Rough figures, taken from calculations and perturbed at random

approximate HSE06 run on monoclinic ZrO2 in P21/c, C on O's site next to Mg on Zr's site finished: E(2-/0) - E_VBM = 3.74 eV
approximate HSE06 run on gallium nitride (GaN), (C_{Ga} + F_{i}) complex (remark: C_Ga–F_i can rearrange into a lower defect) finished: E(0/1+) - E_VBM = 0.88 eV
approximate HSE06 run on monoclinic HfO2 in P21/c, C on O's site next to Sr on Hf's site (remark: the host may rearrange around C_O–Sr_Hf(+1)) finished: E(1+/2+) - E_VBM = 2.86 eV
approximate HSE06 run on wurtzite AlN in P63mc, C on N's site next to Y on Al's site finished: E(1-/0) - E_VBM = 2.2 eV
approximate HSE06 run on β-Ga2O3 in C2/m, Li on Ga's site next to N on O's site (remark: Li_Ga–N_O(+5) has rearranged away from the named sites; the host may rearrange around Li_Ga–N_O(+5); Li_Ga–N_O(+5) may not be converged) finished: E(3+/5+) - E_VBM = 0.46 eV
approximate HSE06 run on hexagonal boron nitride, (Al_{B} + V_{B}) complex (remark: Al_B–v_B(-2) has rearranged away from the named sites) finished: E(2-/1-) - E_VBM = 2.45 eV
approximate HSE06 run on hexagonal La2O3 in P-3m1, Hf on La's site next to Sr on La's site finished: E(0/1+) - E_VBM = 0.35 eV
approximate HSE06 run on HZO (HfZrO4) in Pc, (C_{O} + V_{O}) complex, an ordered alloy finished: E(2-/0) - E_VBM = 4.37 eV